Machine-learning estimates, not calculations

{"compound": "hexagonal WC(10-10)/cubic MgRh2O4(110)", "method": "surrogate r²SCAN+rVV10", "remark": "this method failed a lab check: work of separation", "work of separation (WoS) [J m⁻²]": 2.96}
{"compound": "cubic Nb3Sn(110)/cubic CaTe(100)", "method": "surrogate r²SCAN+rVV10", "remark": "this method failed a lab check: work of separation", "work of separation (WoS) [J m⁻²]": 1.42}
{"compound": "Ni(111)/fluorite-type ThO2(110) interface", "method": "surrogate r²SCAN+rVV10", "remark": "this method failed a lab check: a work of adhesion's change between two substrates", "interfacial cleavage energy [J m⁻²]": 1.3}
{"compound": "rhombohedral Ni3Se2(01-12)/cubic Nb3Sn(110)", "method": "surrogate r²SCAN+rVV10", "work of separation (WoS) [J m⁻²]": 3.44}
{"compound": "Ag(111)/ζ-Fe2N-type V2C(110) interface", "method": "surrogate r²SCAN+rVV10", "remark": "this method has passed no lab check, and failed one on pairs that react", "interfacial cleavage energy [J m⁻²]": 2.53}
{"compound": "tetragonal FePt(001)/cubic MgTe2(100)", "method": "surrogate r²SCAN+rVV10", "remark": "this method failed a lab check: work of separation", "work of separation (WoS) [J m⁻²]": 2.16}
{"compound": "R-3m Th3N4(0001) on R-3 CaPtF6(01-12)", "method": "surrogate r²SCAN+rVV10", "work of separation (WoS) [J m⁻²]": 1.86}
{"compound": "tetragonal TiAl(101)/L12 Ni3Si(100)", "method": "surrogate r²SCAN+rVV10", "work of separation (WoS) [J m⁻²]": 5.22}